Ni2In on AlGaSb2(001); ML-r²SCAN with HSE06 band edges (remark: this method failed a lab check); electron barrier 0.46 eV
AuZn/β-Ga2O3(100) interface; ML-r²SCAN with HSE06 band edges (remark: this method failed a lab check); electron barrier 0.45 eV
ErSi/Ge(110) interface; ML-r²SCAN with HSE06 band edges (remark: this method failed a lab check; 4f levels left out); electron barrier 0.53 eV
ZrMo2/β-Ga2O3(001) interface; ML-r²SCAN with HSE06 band edges (remark: this method failed a lab check); electron barrier 0.08 eV